ML estimates for real and hypothetical materials

Q: What does ML-r2SCAN+rVV10 give for CaB$_{10}$Sb$_2$H$_9$ClO$_6$ (space group P2$_1$/c, monoclinic)?
A: The ν is 0.28.

Q: What does ML-r2SCAN give for Ga$_4$Pt$_2$SrAg (space group Amm2, orthorhombic)?
A: The ν is 0.34.